Machine-learning estimates, not calculations

ML-HSE06 gives Li on Hf's site next to Re on Hf's site in monoclinic HfO2 [P21/c] (remark: shallow levels aren't counted) an E_c − ε(-2/-1) of 2.36 eV.

ML-estimated HSE06 predicts that Sn on Si's site next to a vacancy of O in alpha-quartz SiO2 [P3221] (remark: shallow levels aren't counted) has an E_c − ε(-2/-1) of 0.29 eV.